Surrogate-model predictions

estimated r2SCAN+rVV10 gives Fm-3m La(100) deposited on Pm-3m PrMg(100) a work of separation of 1.57 J/m². estimated r2SCAN+rVV10 predicts that Fm-3m Co2MnGe(100) deposited on R-3m Sr2NBr(0001) (remark: this method failed a lab check: work of separation) has a work of separation of 0.68 J/m². estimated r2SCAN+rVV10 predicts that R-3 BiI3(0001) deposited on R-3m Bi2Se3(0001) has a work of separation of 0.25 J/m². estimated r2SCAN+rVV10 predicts that I4/mcm V5Si3(100) deposited on Pm-3m LaCd(110) has a work of separation of 2.74 J/m². estimated r2SCAN+rVV10 gives Fd-3m Ti2C(110) deposited on P6/mmm HfB2(10-11) a work of separation of 4.28 J/m². estimated r2SCAN+rVV10 gives CuZn(110) on top of ZrN(110) (rock salt type) (remark: this method has passed no lab check, and failed one on pairs that react) a work of separation of 2.59 J/m². estimated r2SCAN+rVV10 gives P-62m Pd2Si(11-21) on P6/mmm SrAg5(10-10) a work of separation of 2.29 J/m². estimated r2SCAN+rVV10 predicts that Pbam Ti9Se2(010) deposited on P6_3/mmc VP(10-10) has a work of separation of 2.15 J/m². estimated r2SCAN+rVV10 predicts that Pm-3m NdB6(111) deposited on P-3m1 ZrSe2(0001) (remark: this method failed a lab check: work of separation) has a work of separation of 0.47 J/m². estimated r2SCAN+rVV10 gives Fm-3m Co2FeGa(111) on P213 RuSi(100) (remark: this method failed a lab check: work of separation) a work of separation of 4.79 J/m². estimated r2SCAN+rVV10 gives P-62m TaN(10-11) deposited on P-43m Cu3VS4(110) (remark: this method failed a lab check: work of separation) a work of separation of 1.49 J/m². estimated r2SCAN+rVV10 predicts that R-3m NaRhO2(0001) deposited on P6_3mc AlN(0001)A has a work of separation of 1.49 J/m². estimated r2SCAN+rVV10 gives R-3c Ni3C(01-12) on I41/amd CaCrO4(110) (remark: this method failed a lab check: work of separation) a work of separation of 1.27 J/m². estimated r2SCAN+rVV10 gives CuZn(110) on top of Mo-ended Mo3Si(001) (A15 type) (remark: this method has passed no lab check, and failed one on pairs that react) a work of separation of 3.09 J/m². estimated r2SCAN+rVV10 gives P63/mmc Tb(0001) on Pm-3m NdCd(111) a work of separation of 2.34 J/m². estimated r2SCAN+rVV10 predicts that Fm-3m Rb2S(110) deposited on Fm-3m Na2Se(110) has a work of separation of 0.38 J/m². estimated r2SCAN+rVV10 gives Fm-3m Al(110) deposited on P4_2/mnm TaO2(100) a work of separation of 1.52 J/m². estimated r2SCAN+rVV10 gives P6/mmm LaCu2(0001) on C2/c Cu6Sn5(001) a work of separation of 2.51 J/m². estimated r2SCAN+rVV10 gives P4/nmm LaSF(001) deposited on Immm Na2PtO2(001) a work of separation of 0.5 J/m². estimated r2SCAN+rVV10 predicts that Fm-3m Rh(100) deposited on Pnma Ba3GeO(010) (remark: this method failed a lab check: work of separation) has a work of separation of 1.75 J/m². estimated r2SCAN+rVV10 gives RuAl(110) on top of SiO2(100) (rutile structure) (remark: this method failed a lab check: a work of adhesion's change between two substrates) a work of separation of 0.5 J/m². estimated r2SCAN+rVV10 gives Ccce AuSn4(110) deposited on Fm-3m PrH2(110) a work of separation of 1.43 J/m². estimated r2SCAN+rVV10 predicts that La(111) on Mo2C(110) (ζ-Fe2N structure) (remark: this method has passed no lab check, and failed one on pairs that react) has a work of separation of 3.34 J/m². estimated r2SCAN+rVV10 predicts that Fm-3m TiN(100) deposited on Fm-3m Ir(111) has a work of separation of 2.87 J/m².